Learned estimates of DFT results (not calculations).

Q: What does ML-DFT (r2SCAN) give for hafnium in silver at 700 K?
A: The free energy of segregation to grain boundaries is -0.08 eV.

Task: estimate the ML-DFT (r2SCAN) result for amorphous W45Fe24Ti18Nb13 (remark: a learned potential made the glass).
Answer: formation energy 0.27 eV/atom